Estimates for ideal, clean interfaces

## Fm-3m ErSb(100) on P-6m2 WC(10-10)
surrogate r2SCAN+rVV10 results
work of separation W_sep: 2.1 J m-2

## Nb3Pt(100) deposited on Ru4Si3(001)
surrogate r2SCAN+rVV10 results
work of separation W_sep: 4.6 J m-2